Properties predicted by machine learning for known or invented materials.

[ML-DFT (r2SCAN)] SiRh3O4 (Pm-3n): interband part of Im ε(ω) at a photon energy of 1.25 eV = 11